Neural-network predictions for materials that may not exist (not calculations)

Calculations on 1L MoSi2N4 on an Ag(100) electrode with ML-r²SCAN+rVV10 yield an unrelaxed work of adhesion of 0.43 J/m2.

Calculations on monolayer phosphorene on Ti3C2Cl2 with ML-r²SCAN+rVV10 yield an unrelaxed work of adhesion of 0.26 J/m2.